| crystal | method | remark | formation energy E_f [eV per atom] |
|---|---|---|---|
| glassy Si-B-Hf-Fe (35 at.% B, 16 at.% Hf and 2 at.% Fe, balance Si) | ML-r2SCAN | a learned potential made the glass | 0.00 |
| glassy Zr-Si-N-Cu (19 at.% Si, 11 at.% N and 8 at.% Cu, balance Zr) | ML-r2SCAN | a learned potential made the glass | -0.67 |
| amorphous Ga6Ge13Te38S43 | ML-r2SCAN+rVV10 | a learned potential made the glass | -0.16 |
| melt-quenched amorphous Ti-Ta-Al (13 at.% Ta and 9 at.% Al, balance Ti) | ML-r2SCAN | a learned potential made the glass | 0.05 |
| melt-quenched amorphous Co-Si-Ta (19 at.% Si and 7 at.% Ta, balance Co) | ML-r2SCAN | a learned potential made the glass | -0.08 |
| glassy Sb-Se-As (28 at.% Se and 6 at.% As, balance Sb) | ML-r2SCAN+rVV10 | a learned potential made the glass | 0.00 |
| melt-quenched amorphous Fe-P-Hf (18 at.% P and 6 at.% Hf, balance Fe) | ML-r2SCAN | a learned potential made the glass | -0.15 |
| melt-quenched amorphous Cu-Hf-Zr (6 at.% Hf and 5 at.% Zr, balance Cu) | ML-r2SCAN | a learned potential made the glass | 0.00 |
| glassy tantalum yttrium hafnium oxide (Ta0.56Y0.3Hf0.14O2.13) | ML-r2SCAN+rVV10 | a learned potential made the glass | -3.38 |
| melt-quenched amorphous W-Co-Ta (24 at.% Co and 15 at.% Ta, balance W) | ML-r2SCAN | a learned potential made the glass | 0.28 |
| melt-quenched amorphous Co-Hf (7 at.% Hf, balance Co) | ML-r2SCAN | a learned potential made the glass | 0.04 |
| glassy magnesium tellurium oxide (Mg0.52Te0.48O1.48) | ML-r2SCAN+rVV10 | a learned potential made the glass | -1.93 |
| glassy hafnium gallium calcium oxide (Hf0.57Ga0.31Ca0.12O1.725) | ML-r2SCAN+rVV10 | a learned potential made the glass | -3.21 |
| glassy silicon magnesium strontium oxide (Si0.56Mg0.36Sr0.08O1.56) | ML-r2SCAN+rVV10 | a learned potential made the glass | -3.03 |
| glassy LaYPON (26.8 at.% La, 13.6 at.% Y, 2.1 at.% P, 40.2 at.% O and 17.2 at.% N) | ML-r2SCAN+rVV10 | a learned potential made the glass | -2.97 |
| amorphous Al69B31 oxide | ML-r2SCAN+rVV10 | a learned potential made the glass | -3.00 |